{"compound": "Ba0.5Pb0.5HfO3/SrSnO3 (substrate: Ba0.5Sr0.5Zr0.75Hf0.25O3(001))", "method": "an ML model of a dielectric-dependent hybrid with spin–orbit coupling", "remark": "this method failed a lab check", "hole barrier from the first layer into the second [eV]": 0.92}
{"compound": "β-Ga2O3/β-(Al0.125Ga0.875)2O3 (substrate: β-Al0.25Ga1.75O3(001))", "method": "an ML model of a dielectric-dependent hybrid with spin–orbit coupling", "remark": "this method failed a lab check", "hole barrier from the first layer into the second [eV]": 0.00}
{"compound": "LaAl0.5Sc0.5O3/SrZr0.5Sn0.5O3 (substrate: KNbO3(001))", "method": "an ML model of a dielectric-dependent hybrid with spin–orbit coupling", "remark": "this method failed a lab check", "hole barrier from the first layer into the second [eV]": 0.67}
{"compound": "β-(Al0.75In0.25)2O3/β-YGaO3 (substrate: β-Al0.25Ga1.75O3(001))", "method": "an ML model of a dielectric-dependent hybrid with spin–orbit coupling", "remark": "this method failed a lab check", "hole barrier from the first layer into the second [eV]": -0.24}
{"compound": "β-(In0.125Ga0.875)2O3/β-(Al0.75In0.25)2O3 (substrate: β-Al0.25Ga1.75O3(010))", "method": "an ML model of a dielectric-dependent hybrid with spin–orbit coupling", "remark": "this method failed a lab check", "hole barrier from the first layer into the second [eV]": 0.20}
{"compound": "β-Al0.25In0.25Ga1.5O3/β-(Al0.375Ga0.625)2O3 (substrate: β-Al0.25In0.25Ga1.5O3(001))", "method": "an ML model of a dielectric-dependent hybrid with spin–orbit coupling", "remark": "this method failed a lab check", "hole barrier from the first layer into the second [eV]": 0.04}
{"compound": "β-Al1.25In0.5Ga0.25O3/β-Al1.25In0.25Ga0.5O3 (substrate: β-Ga2O3(001))", "method": "an ML model of a dielectric-dependent hybrid with spin–orbit coupling", "remark": "this method failed a lab check", "hole barrier from the first layer into the second [eV]": 0.11}
{"compound": "BaTiO3/Sr0.5Ca0.5Zr0.75Ti0.25O3 (substrate: K0.5Ag0.5NbO3(001))", "method": "an ML model of a dielectric-dependent hybrid with spin–orbit coupling", "remark": "this method failed a lab check", "hole barrier from the first layer into the second [eV]": 0.70}